# Properties predicted by machine learning for possibly hypothetical materials (not simulated directly)

With an ML model of a dielectric-dependent hybrid+SOC, we obtain for the β-AlIn₀.₂₅Ga₀.₇₅O₃–β-In₀.₂₅Ga₁.₇₅O₃ heterointerface on β-Al₀.₇₅Ga₁.₂₅O₃(001) (remark: this method failed a lab check) an electron barrier from β-AlIn₀.₂₅Ga₀.₇₅O₃ into β-In₀.₂₅Ga₁.₇₅O₃ of -0.73 eV. Calculations on the BaTiO₃–Sr₀.₅Pb₀.₅HfO₃ heterointerface on KNbO₃(001) with an ML model of a dielectric-dependent hybrid+SOC (remark: this method failed a lab check) yield an electron barrier from BaTiO₃ into Sr₀.₅Pb₀.₅HfO₃ of 1.20 eV. With an ML model of a dielectric-dependent hybrid+SOC, we obtain for the Sr₀.₅Pb₀.₅SnO₃–KTaO₃ heterointerface on Sr₀.₅Pb₀.₅TiO₃(001) (remark: this method failed a lab check) an electron barrier from Sr₀.₅Pb₀.₅SnO₃ into KTaO₃ of -0.37 eV. Calculations on the LaLuO₃–KTaO₃ heterointerface on BaHf₀.₇₅Sn₀.₂₅O₃(001) with an ML model of a dielectric-dependent hybrid+SOC (remark: this method failed a lab check) yield an electron barrier from LaLuO₃ into KTaO₃ of -3.21 eV. With an ML model of a dielectric-dependent hybrid+SOC, we obtain for Ba0.5Ca0.5HfO3/AlGaO3 on SrSnO3(001) (remark: this method failed a lab check) an electron barrier from Ba₀.₅Ca₀.₅HfO₃ into AlGaO₃ of -0.48 eV. With an ML model of a dielectric-dependent hybrid+SOC, we obtain for the β-Al₁.₅Ga₀.₅O₃–β-Al₁.₂₅Ga₀.₇₅O₃ heterointerface on β-Ga₂O₃(001) (remark: this method failed a lab check) an electron barrier from β-Al₁.₅Ga₀.₅O₃ into β-Al₁.₂₅Ga₀.₇₅O₃ of -0.17 eV. Calculations on the β-Al₀.₇₅In₀.₅Ga₀.₇₅O₃–β-Y₂O₃ heterointerface on β-AlIn₀.₂₅Ga₀.₇₅O₃(001) with an ML model of a dielectric-dependent hybrid+SOC (remark: this method failed a lab check) yield an electron barrier from β-Al₀.₇₅In₀.₅Ga₀.₇₅O₃ into β-Y₂O₃ of 1.96 eV. Calculations on the BiScO₃–SrSnO₃ heterointerface on SrTiO₃(001) with an ML model of a dielectric-dependent hybrid+SOC (remark: this method failed a lab check) yield an electron barrier from BiScO₃ into SrSnO₃ of -0.47 eV. With an ML model of a dielectric-dependent hybrid+SOC, we obtain for the BaSn₀.₅Ge₀.₅O₃–Sr₀.₅Ca₀.₅Hf₀.₂₅Sn₀.₇₅O₃ heterointerface on SrGeO₃(001) (remark: this method failed a lab check) an electron barrier from BaSn₀.₅Ge₀.₅O₃ into Sr₀.₅Ca₀.₅Hf₀.₂₅Sn₀.₇₅O₃ of 3.01 eV. Calculations on the SrHf₀.₇₅Ti₀.₂₅O₃–Ba₀.₅Sr₀.₅HfO₃ heterointerface on SrHf₀.₇₅Ti₀.₂₅O₃(001) with an ML model of a dielectric-dependent hybrid+SOC (remark: this method failed a lab check) yield an electron barrier from SrHf₀.₇₅Ti₀.₂₅O₃ into Ba₀.₅Sr₀.₅HfO₃ of 0.97 eV. With an ML model of a dielectric-dependent hybrid+SOC, we obtain for the β-Al₀.₂₅In₀.₂₅Ga₁.₅O₃–β-Al₀.₇₅In₀.₅Ga₀.₇₅O₃ heterointerface on β-Al₁.₂₅In₀.₅Ga₀.₂₅O₃(2̄01) (remark: this method failed a lab check) an electron barrier from β-Al₀.₂₅In₀.₂₅Ga₁.₅O₃ into β-Al₀.₇₅In₀.₅Ga₀.₇₅O₃ of 0.14 eV. Calculations on the PbZrO₃–BaSn₀.₂₅Ti₀.₇₅O₃ heterointerface on BaSn₀.₅Ge₀.₅O₃(001) with an ML model of a dielectric-dependent hybrid+SOC (remark: this method failed a lab check) yield an electron barrier from PbZrO₃ into BaSn₀.₂₅Ti₀.₇₅O₃ of -0.72 eV. Calculations on the PbTiO₃–Ba₀.₅Sr₀.₅ZrO₃ heterointerface on LaInO₃(001) with an ML model of a dielectric-dependent hybrid+SOC (remark: this method failed a lab check) yield an electron barrier from PbTiO₃ into Ba₀.₅Sr₀.₅ZrO₃ of 1.86 eV. With an ML model of a dielectric-dependent hybrid+SOC, we obtain for the PbSn₀.₇₅Ti₀.₂₅O₃–BiGa₀.₇₅In₀.₂₅O₃ heterointerface on SrZrO₃(001) (remark: this method failed a lab check) an electron barrier from PbSn₀.₇₅Ti₀.₂₅O₃ into BiGa₀.₇₅In₀.₂₅O₃ of 0.00 eV. Calculations on the KTaO₃–NaNb₀.₅Sb₀.₅O₃ heterointerface on BiSc₀.₇₅In₀.₂₅O₃(001) with an ML model of a dielectric-dependent hybrid+SOC (remark: this method failed a lab check) yield an electron barrier from KTaO₃ into NaNb₀.₅Sb₀.₅O₃ of 0.19 eV. Calculations on the β-Bi₂O₃–β-Al₀.₇₅Ga₁.₂₅O₃ heterointerface on β-In₀.₅Ga₁.₅O₃(001) with an ML model of a dielectric-dependent hybrid+SOC (remark: this method failed a lab check) yield an electron barrier from β-Bi₂O₃ into β-Al₀.₇₅Ga₁.₂₅O₃ of 1.25 eV.